# Surrogate-model predictions for known or invented materials (not first-principles results)

[ML-r2SCAN meta-GGA] CaMg4In6As6Pd14 (Cm): imaginary part of the interband dielectric function at 0.75 eV = 46
[ML-r2SCAN meta-GGA] RhSn2 (Fm-3m), neutral vacant Rh site (VRh), Rh-rich growth conditions: net magnetic moment change Δμ = 0.0 μB